Rough figures, taken from calculations and perturbed at random

compound  space group  case  functional  remark  result
InGaAs2  P-4m2  P migration by the vacancy mechanism, ordered zinc-blende, on As's site, paired with a vacancy of As, charge +1  approximate r2SCAN  -  kinetic barrier to long-range diffusion (within the (0 0 1) plane) 2.45 eV
hexagonal La2O3  -  1NN complex of Zr substituting for La with one Ge atom in place of a host La atom  approximate HSE06  Ge_La–Zr_La(0) has rearranged away from the named sites; the host may rearrange around Ge_La–Zr_La(0)  CBM-referenced depth of ε(0/-2) 1.14 eV
4H-SiC  -  O_C-V_Si complex  approximate HSE06  v_Si can rearrange into a lower defect  defect-pair binding energy for O_C(+1) + v_Si(-1) → O_C–v_Si(0) 4.64 eV
beta-Ga2O3  C2/m  complex of a Fe_Ga substitution and In in place of one Ga atom  approximate HSE06  -  ε(0/-1) referenced to the valence band edge 3.88 eV
α-quartz SiO2  -  carbon substituting for silicon beside substitutional carbon on the silicon sublattice  approximate HSE06  C_Si–C_Si(0) may not be converged  binding energy in the neutral charge state -0.18 eV
monoclinic HfO2  -  C on the O sublattice in the first coordination shell of Y occupying one Hf site  approximate HSE06  -  charge-neutral pair binding energy 3.74 eV
Hf0.5Zr0.5O2 in hafnia's polar orthorhombic form, with Hf and Zr in alternate (001) planes  -  nearest-neighbour configuration of Al occupying one Hf site and a single F atom replacing O  approximate HSE06  -  binding energy, neutral complex from neutral partners 4.83 eV
zinc-blende GaAs  -  Mg substituting for Ga adjacent to a single Ga atom replacing As  approximate HSE06  -  energy of the -1/-2 transition above the valence band top 1.44 eV
α-Al2O3  -  first-neighbour pair formed by Ga occupying one Al site and Ga substituting for Al  approximate HSE06  -  charge-neutral pair binding energy -0.34 eV
hexagonal GaN  -  As replacing a N atom next to a Be interstitial  approximate HSE06  -  binding energy when E_F lies at the valence band's top -0.04 eV
ZrSiO4  I41/amd  Ru_i with charge +1, zircon-type, unpaired electrons: 1  approximate r2SCAN  If the spin changes on the way, to 3 unpaired electrons, the barrier in r2SCAN could be as low as 1.00 eV; If the spin changes on the way, to 3 unpaired electrons, the barrier in HSE06 could be as low as 1.02 eV  migration energy (at least along [0 0 1]) 1.63 eV
monoclinic ZrO2  P21/c  Cl_O-H_i pair  approximate HSE06  -  ε(+4/+2) − E_V 0.12 eV
SiGe, ordered as zinc blende (the real alloy is random)  -  nearest-neighbour pair of the Ge vacancy and a single P atom replacing Ge  approximate HSE06  P_Ge–v_Ge(+1) can rearrange into a lower defect; P_Ge–v_Ge can rearrange into a lower defect; v_Ge(0) can rearrange into a lower defect  binding energy (positive if they attract) (Fermi level at the valence band's top) 0.21 eV
bixbyite In2O3  -  diffusing As interstitials carrying total charge +5  approximate r2SCAN  r2SCAN's barrier changed by -0.31 eV from the smaller supercell to the larger, so it may not be converged in the cell's size; In r2SCAN a form with the displaced host atom further from the guest, or the host further rearranged, lies up to 0.2 eV below the lowest compact form  diffusion barrier (in all three dimensions) 1.22 eV
wurtzite AlN  -  interstitially diffusing Au in charge state -1  approximate r2SCAN  -  energy barrier for diffusion (excluding formation) (within the (0 0 1) plane) 0.4 eV
germanium  -  In on Ge's site next to S on Ge's site  approximate HSE06  -  ε(+1/0) referenced to the valence band edge 0.31 eV
BN  F-43m  Be on B's site next to a vacancy of N  approximate HSE06  v_N can rearrange into a lower defect  binding energy (positive if they attract) (Be_B(-1) + v_N(+1) → Be_B–v_N(0)) 0.99 eV
bixbyite Sc2O3  -  substitutional Sn on the Sc sublattice diffusing with a Sc vacancy [-2]  approximate r2SCAN  -  migration energy (in all three dimensions) 2.73 eV
2H-WS2  P63/mmc  Mo_W-H_i pair  approximate HSE06  -  location of ε(+1/0) above the valence band edge 0.81 eV
cubic Y2O3  Ia-3  complex of substitutional N on the O sublattice and the Y vacancy  approximate HSE06  -  transition level above valence band (+1/0) 2.23 eV
diamond cubic Si  Fd-3m  Bi replacing a Si atom next to In in place of one Si atom  approximate HSE06  -  binding energy in the neutral charge state 1.83 eV
rutile GeO2  -  vacancy-mediated W_Ge (V_Ge partner) in charge state -2  approximate r2SCAN  -  energy barrier for diffusion (excluding formation) (along [0 0 1]) 4.82 eV
wurtzite ZnO  P63mc  Sn substituting for Zn adjacent to the O monovacancy  approximate HSE06  -  binding energy with pair and constituents neutral 0.6 eV
cubic ZnSe  -  N at a site normally held by Se and a single N atom replacing Se side by side  approximate HSE06  the host may rearrange around N_Se–N_Se(+2)  binding energy (positive if they attract) (N_Se(-1) + N_Se(-1) + 4 h⁺ → N_Se–N_Se(+2)) 3.05 eV
HfSiO4  I41/amd  substitutional P on the Si site in the first coordination shell of interstitial H  approximate HSE06  -  (0/-2) level measured from the valence band maximum 6.25 eV
zinc-blende InP  F-43m  Zn_In-Zn_In complex  approximate HSE06  the host may rearrange around Zn_In–Zn_In(0)  binding energy (positive if they attract) (Zn_In(-1) + Zn_In(-1) + 2 h⁺ → Zn_In–Zn_In(0)) 0.4 eV
CdTe  -  Zn in interstitial configuration with charge +2, zinc-blende  approximate r2SCAN  -  activation energy for migration (in all three dimensions) 0.62 eV
fluorite CaF2  -  yttrium in place of one calcium atom paired with a fluorine vacancy  approximate HSE06  -  Fermi-level-dependent binding energy at mid-gap -0.13 eV
zinc-blende ZnTe  -  Cl_Te-N_Te pair  approximate HSE06  -  reaction energy gain for Cl_Te(+1) + N_Te(-1) → Cl_Te–N_Te(0) 0.57 eV
Si2N2O  Cmc21  vacant O site and F substituting for O on neighbouring sites  approximate HSE06  -  binding energy (positive if they attract) (Fermi level at the valence band's top) -0.89 eV